Rough figures, taken from calculations and perturbed at random

When Si_Hf-N_i in m-HfO2 is calculated with approximate HSE06 (remark: N_i can rearrange into a lower defect), the pairing energy (positive = bound) for neutral defects is 1.69 eV.
We ran approximate HSE06 on S_O-V_O in β-Ga2O3 [No. 12] and found that its pairing energy (positive = bound) for (S_O–V_O) (q = +2) from S_O (q = 0) + V_O (q = +2) is 0.87 eV.